Output of a DFT surrogate for possibly hypothetical materials.

ML-r2SCAN+U run on MnAl2O4 (Pbcn), neutral O vacancy, O-rich finished: formation energy = 6.51 eV
ML-HSE06 + SOC run on In0.25Ga0.75As0.1875Sb0.8125/AlAs1−xSbx (x = 0.75) heterostructure grown on GaAs(001) (remark: this method failed a lab check) finished: hole barrier from the first layer into the second = 0.61 eV
ML-r2SCAN+rVV10 run on Sb(0001)/monolayer MoTe2 contact finished: unrelaxed work of separation = 0.27 J/m²
ML-DFT-r2SCAN run on germanium (Im-3m), dilute-limit Ba incorporation finished: heat of solution from its element = 1.53 eV
ML-DFT-r2SCAN run on Cu (Fm-3m), dilute Ru solute finished: heat of solution from its element = 1.06 eV
ML-DFT-r2SCAN run on BaGd2CoO5 (Immm) finished: predicted band gap = 1.18 eV
ML-DD-RSH-CAM with spin-orbit coupling run on Ca3B2P4 (C2/c) finished: predicted band gap = 1.69 eV
ML-r2SCAN with HSE06's shift run on amorphous Al16As22Te35S27 (at.%) (remark: a learned potential made the glass; this method failed a lab check) finished: predicted Tauc gap = 0.97 eV
ML-DFT-r2SCAN run on Ca2Dy3Mg9 (Fdd2) (remark: 4f levels left out) finished: predicted band gap = 0.00 eV
ML-r2SCAN with HSE06's shift run on amorphous Ta34Te28Bi24Nb14 oxide (remark: a learned potential made the glass; this method failed a lab check) finished: predicted Tauc gap = 3.90 eV
ML-DFT-HSE06 run on Ra3GeO (P63/mmc) finished: formation energy = -1.19 eV/atom
ML-DFT-r2SCAN run on MnCo3Zn2 (Cmmm) finished: plasma frequency = 3.65 eV